Machine-learning estimates for real and hypothetical materials (not simulated directly).

When the AlAs/Zn0.8125Mg0.1875S0.25Se0.75 interface on a (110) GaAs substrate is calculated with ML-HSE06 + SOC (remark: this method failed a lab check), the VBM of AlAs relative to Zn0.8125Mg0.1875S0.25Se0.75 is 0.83 eV. When the Hg0.125Mg0.875S/Zn0.9375Mg0.0625Se interface on a (001) GaAs substrate is calculated with ML-HSE06 + SOC (remark: this method failed a lab check), the VBM of Hg0.125Mg0.875S relative to Zn0.9375Mg0.0625Se is -1.16 eV.